a-Ca17.2Si12.1Hf9.8O60.9 | ML-r²SCAN+rVV10 (remark: a learned potential made the glass) | Young's modulus: 86 GPa
SnFe3 [Pm-3m, cubic] | ML-r²SCAN (remark: without LO-TO splitting) | top optical phonon: 263 cm⁻¹